Machine-learning estimates for real and hypothetical materials

Formula; Symmetry; Case; Method; Remark; Result
tetragonal Sr8Bi5Cl; I-4, No. 82; -; ML-G0W0 with spin-orbit coupling; -; predicted energy gap 1.05 eV
FeAuO; P21/m; (011) surface; ML-DFT-r2SCAN; -; surface energy per unit area 0.66 J/m²
Cu3Ge(100) contact to InF3(10-14), coincidence cell 2; -; -; ML-r²SCAN+rVV10 with HSE06 band edges; this method failed a lab check; electron Schottky barrier 1.51 eV
In2TiTeO6; Fm-3m; -; ML-DFT-r2SCAN; -; conduction-band effective mass 0.68 mₑ